Learned estimates of DFT results for known or invented materials (not first-principles results):

Task: estimate the ML-DFT (r2SCAN) result for CuRu2RhB in P4/mmm.
Answer: energy width ΔE of the hyperbolic window 0.000 eV

Task: estimate the ML-r2SCAN+rVV10 result for rhombohedral La2GeI2(0001) on a hexagonal MoS2(0001) substrate.
Answer: interface dipole (ID) -0.27 eV

Q: What does ML-r2SCAN and r2SCAN+rVV10 give for RbKSe in Pnma?
A: The birefringence δ is 0.025.

Task: estimate the ML-DFT (r2SCAN) result for CdTeS3 in P21/c.
Answer: r2SCAN gap without SOC 2.00 eV